Surrogate-model predictions for real and hypothetical materials (not simulated directly):

Formula	Symmetry	Case	Functional	Result
Chevrel-phase LaMo6S8	-	-	ML-GGA-PBEsol	lead of parallel spins over the best other order -2 meV per magnetic atom
In2O2IBr3	P2_1	-	ML-r2SCAN+rVV10 shifted to the HSE06 gap	refractive index at long wavelengths 2.05
Cr3Cd4Hg3F23	C222	-	ML-r2SCAN+U	gap slope with pressure 4 meV/GPa
BaTlGaI8	Cc	-	ML-r2SCAN+rVV10	estimated least direct gap with spin-orbit coupling 1.14 eV
SrTiO3	Pm-3m	interstitial Sc (Sc_i)	ML-r2SCAN, against HSE06's band edges	defect's deepest level, from the nearer band edge 0.473 eV
AgGe5V2	Pbam	-	ML-r2SCAN meta-GGA	daylight through a 10 nm film 15.5 %
Hf3Zr4SnO16	I-4m2	-	ML-r2SCAN, of the electrons alone, at long wavelengths	refractive index 2.20
Sr14Ca4Si12Ir3Rh6	P1	-	ML-r2SCAN meta-GGA	universal anisotropy index 0.60